Machine-learning estimates, not calculations

Q: What does ML-estimated r²SCAN+rVV10 give for P6/mmm SrAg5(10-10) on I4/mcm W2B(001)?
A: The work of separation per unit area is 2.8 J m-2.

Q: What does ML-estimated r²SCAN+rVV10 give for Fm-3m HoS(100) on Fd-3m HfMo2(100)?
A: The work of separation per unit area is 2.5 J m-2.

Task: estimate the ML-estimated r²SCAN+rVV10 result for a film of Ag(111) on LaB6(111) (calcium hexaboride type) (remark: this method has passed no lab check, and failed one on pairs that react).
Answer: interface separation energy 1.3 J m-2

Q: What does ML-estimated r²SCAN+rVV10 give for tetragonal InBi(001) grown on hexagonal VP(10-10)?
A: The work of separation per unit area is 0.9 J m-2.

Task: estimate the ML-estimated r²SCAN+rVV10 result for cubic PtSn2(110) grown on hexagonal ZrB2(10-11).
Answer: work of separation per unit area 2.2 J m-2

Q: What does ML-estimated r²SCAN+rVV10 give for P42/mnm MoO2(100) on Imm2 Cu2SnTe3(101)?
A: The work of separation per unit area is 0.6 J m-2.

Q: What does ML-estimated r²SCAN+rVV10 give for cubic PbS(111) grown on rhombohedral Bi2Te2Se(0001)?
A: The work of separation per unit area is 0.3 J m-2.

Task: estimate the ML-estimated r²SCAN+rVV10 result for tetragonal TaO2(100) grown on hexagonal Pt2B(10-10).
Answer: work of separation per unit area 1.8 J m-2

Task: estimate the ML-estimated r²SCAN+rVV10 result for corundum-type Mg4Nb2O9(0001) grown on rhombohedral RbLaSe2(0001).
Answer: work of separation per unit area 0.7 J m-2

Q: What does ML-estimated r²SCAN+rVV10 give for Pa-3 CuS2(110) on Pm-3m ScPd3(100)?
A: The work of separation per unit area is 3.1 J m-2.

Q: What does ML-estimated r²SCAN+rVV10 give for cubic YPd3(100) grown on tetragonal FePt(001)?
A: The work of separation per unit area is 3.7 J m-2.

Q: What does ML-estimated r²SCAN+rVV10 give for orthorhombic YSi(001) grown on CsCl-type TiTc(100)?
A: The work of separation per unit area is 4 J m-2.

Q: What does ML-estimated r²SCAN+rVV10 give for cubic HfN(100) grown on orthorhombic YCuS2(100) (remark: this method failed a lab check: work of separation)?
A: The work of separation per unit area is 1.1 J m-2.

Task: estimate the ML-estimated r²SCAN+rVV10 result for hexagonal AlB2(0001) grown on trigonal Ni2In3(0001).
Answer: work of separation per unit area 1.6 J m-2

Task: estimate the ML-estimated r²SCAN+rVV10 result for A15 Cr3Si(110) grown on orthorhombic ZrGe2(010).
Answer: work of separation per unit area 4.4 J m-2

Q: What does ML-estimated r²SCAN+rVV10 give for CsCl-type HoRh(110) grown on rhombohedral NaYS2(10-14) (remark: this method failed a lab check: work of separation)?
A: The work of separation per unit area is 1 J m-2.

Q: What does ML-estimated r²SCAN+rVV10 give for MAX-phase V2GaC(10-10) grown on rhombohedral RbDyS2(10-14) (remark: this method failed a lab check: work of separation)?
A: The work of separation per unit area is 0.9 J m-2.

Task: estimate the ML-estimated r²SCAN+rVV10 result for tetragonal TaMoN(001) grown on hexagonal TaB2(10-12).
Answer: work of separation per unit area 3.2 J m-2

Q: What does ML-estimated r²SCAN+rVV10 give for tetragonal K2UO4(001) grown on orthorhombic In4Se3(010)?
A: The work of separation per unit area is 0.2 J m-2.

Q: What does ML-estimated r²SCAN+rVV10 give for face-centered cubic Au(100) grown on Cu3Au-type NbIr3(110)?
A: The work of separation per unit area is 3.7 J m-2.

Task: estimate the ML-estimated r²SCAN+rVV10 result for 3C-Ag(110) grown on cubic pyrochlore Ca2Ta2O7(110) (remark: this method failed a lab check: work of separation).
Answer: work of separation per unit area 0.5 J m-2

Task: estimate the ML-estimated r²SCAN+rVV10 result for orthorhombic Cs2S3(110) grown on orthorhombic Ag2BaSnS4(010).
Answer: work of separation per unit area 0.4 J m-2

Q: What does ML-estimated r²SCAN+rVV10 give for Pnma SrIn2O4(100) on P-3m1 TiS2(0001)?
A: The work of separation per unit area is 0.5 J m-2.

Q: What does ML-estimated r²SCAN+rVV10 give for hexagonal WN(10-10) grown on hexagonal LaGa2(10-11)?
A: The work of separation per unit area is 1.8 J m-2.

Task: estimate the ML-estimated r²SCAN+rVV10 result for P63/mmc Dy(10-10) on P63/mmc NiSb(0001).
Answer: work of separation per unit area 3.4 J m-2

Q: What does ML-estimated r²SCAN+rVV10 give for face-centered cubic Pb(100) grown on tetragonal Zr3GeO8(001) (remark: this method failed a lab check: work of separation)?
A: The work of separation per unit area is 0.5 J m-2.

Task: estimate the ML-estimated r²SCAN+rVV10 result for face-centered cubic Pd(100) grown on cubic CdSe(110) (remark: this method failed a lab check: work of separation).
Answer: work of separation per unit area 1.8 J m-2

Task: estimate the ML-estimated r²SCAN+rVV10 result for P42/mnm RuO2(110) on R-3m HgIn(10-14).
Answer: work of separation per unit area 1.6 J m-2

Task: estimate the ML-estimated r²SCAN+rVV10 result for cubic GaAs(100) grown on cubic Si(110).
Answer: work of separation per unit area 2.4 J m-2

Q: What does ML-estimated r²SCAN+rVV10 give for tetragonal TaO2(100) grown on rhombohedral CuGaO2(11-20) (remark: this method failed a lab check: work of separation)?
A: The work of separation per unit area is 1.8 J m-2.

Task: estimate the ML-estimated r²SCAN+rVV10 result for a film of Li(110) on BN(110) (zinc blende structure) (remark: this method failed its lab check).
Answer: interface separation energy 1.5 J m-2

Task: estimate the ML-estimated r²SCAN+rVV10 result for cubic Ca(110) grown on orthorhombic Cs2S3(010) (remark: this method failed a lab check: work of separation).
Answer: work of separation per unit area 0.8 J m-2